Neural-network predictions for possibly hypothetical materials (not simulated directly).

ML-HSE06 gives CuCs2Po3Cl (space group #1) an estimated VBM–CBM gap of 0.9 eV.